Ag2FeSnSe4 (I-4, No. 82) by ML-r2SCAN+rVV10 (remark: without LO-TO splitting) → top zone-centre optical mode 232 cm^-1
cubic ScB12 by ML-DFT-r2SCAN → G 201 GPa
P63/mmc NiSb(10-10) on P-3m1 BaMg2As2(0001) by ML-r2SCAN+rVV10 (remark: this method failed a lab check) → separation work 0.75 J/m2
SrSc2O4 (Cmcm, No. 63), Sc_Sr by ML-r2SCAN with HSE06 band edges (remark: further charges may be stable) → (0/1+) thermodynamic transition level above the valence band edge 4.42 eV
As2TeO6 (P2_1/c, No. 14) by ML-r2SCANh → ε_inf 3.77
Y3Nb3N8 (P21/c), (010) surface by ML-DFT-r2SCAN → ionization potential 4.60 eV
CaBiCrO5 (Pbca) by ML-DFT-HSE06 → estimated band-gap energy 2.07 eV
Sc3Pt on amorphous HfO2 by ML-DFT-r2SCAN (remark: a learned potential made the glass) → W_sep (unrelaxed) 3.81 J/m2
monolayer HfSe2 on TiN(100) by ML-r2SCAN+rVV10 with HSE06 band edges (remark: this method failed a lab check) → electron injection barrier 0.14 eV
YbBe2Ga2O4 (Pmm2, No. 25), (010)-oriented surface by ML-DFT-r2SCAN → work function Φ 3.73 eV
KSbO3 (P6_322, No. 182) by ML-DFT-r2SCAN → G 36.4 GPa
Pd4GaAl3 (P4/mmm, No. 123), (110)-oriented surface by ML-RPBE → RPBE ΔE_ads(*H) -0.06 eV
Sr3TeO6 (Pa-3, No. 205) by ML-DFT-PBEsol → E_f -2.34 eV atom⁻¹
LiLa6Ni2 (Immm), (011) surface by ML-DFT-r2SCAN → work function Φ 2.78 eV
SrGa2P2 (P3, No. 143) by ML-DFT-r2SCAN → hole effective mass mp* 0.38 m₀
Rb2MnCl6 (Fm-3m, No. 225), calculated at 300 K by ML-r2SCAN+rVV10 → lattice thermal conductivity κ_pure of isotopically pure material 0.97 W/m·K
F-43m ZnTe (110) contacted by Fm-3m ScS (100) by ML-r2SCAN+rVV10 with HSE06 band edges (remark: this method failed a lab check) → electron injection barrier 0.86 eV
MgCN2 (R-3m, No. 166), Cu_Mg by ML-r2SCAN with HSE06 band edges (remark: further charges may be stable) → (0/1+) thermodynamic transition level above the valence band edge 0.53 eV
BiOBr monolayer supported on IrO2 (110) by ML-r2SCAN+rVV10 → Wad (unrelaxed) 0.74 J/m2
Y2NiGe4 (Amm2, No. 38) by ML-DFT-r2SCAN → bulk resistivity at room temperature 34.2 μΩ·cm
LaH3 (Fm-3m) by ML-DFT-r2SCAN → G 35.5 GPa
Y solute in Ru at 800 K by ML-DFT-r2SCAN → Gibbs free energy of grain boundary segregation -1.09 eV
Hf2Mn5B4 (Fmmm) by ML-DFT-r2SCAN → plasma energy 2.66 eV
Ti3TaIr2O (Fd-3m, No. 227), (111)-oriented surface by ML-BEEF-vdW, on RPBE's structures → S adsorption energy (BEEF-vdW) -3.39 eV